Learned estimates of DFT results for materials that may not exist (not first-principles results).

Compound	Space group	Theory	Electron effective mass [m_e]
triclinic C<sub>7</sub>H<sub>7</sub>N<sub>5</sub>O<sub>2</sub>S	P-1	ML-r²SCAN+rVV10	6.3
monoclinic In2 O6 Zn3	P2<sub>1</sub>/m	ML-r2SCAN	0.220